ML estimates for known or invented materials:

1. USe2O9 (P-1): ML-DFT-r2SCAN clamped-ion dielectric permittivity ε(∞) 3.1
2. Ag₂BeSiTe₄ (I4̄): ML-HSEsol clamped-ion dielectric permittivity ε(∞) 8
3. ScAgO₂ (P222₁): ML-DFT-r2SCAN electronic contribution to the dielectric constant from r2SCAN 5.4
4. Sr2CaMoO6 (Fm-3m): ML-DFT-HSE06 clamped-ion dielectric permittivity ε(∞) 4.0
5. ordered Hf₀.₅Ti₀.₅O₂ (P1): ML-DFT-r2SCAN clamped-ion dielectric permittivity ε(∞) 5.4
6. Te2H4C5S2N5 (C2221): ML-DFT-HSE06 clamped-ion dielectric permittivity ε(∞) 4.2
7. GeSO (P2₁/m): ML-DFT-HSE06 clamped-ion dielectric permittivity ε(∞) 4.5
8. Sr2ZrMn2NiO9 (P63/mmc): ML-DFT-HSE06 clamped-ion dielectric permittivity ε(∞) 5.2
9. ZnAl₂SnN₄ (I4̄2m): ML-DFT-HSE06 clamped-ion dielectric permittivity ε(∞) 5.0
10. Mg3GeS5 (I4cm): ML-DFT-HSE06 clamped-ion dielectric permittivity ε(∞) 4.2
11. NaLiYb2F8 (Cmcm): ML-r2SCAN and HSE06 clamped-ion dielectric permittivity ε(∞) 2.1
12. Rb2LiVS4 (Fddd): ML-DFT-HSE06 clamped-ion dielectric permittivity ε(∞) 3.6